According to ML-DFT-r2SCAN, a neutral C vacancy in V2PdC (P63/mmc) (C-rich) has an E_form of 2.33 eV. According to ML-DFT-r2SCAN, a neutral O vacancy in IrNiTaY2SeO12 (#2) (O-rich) has an E_form of 2.03 eV.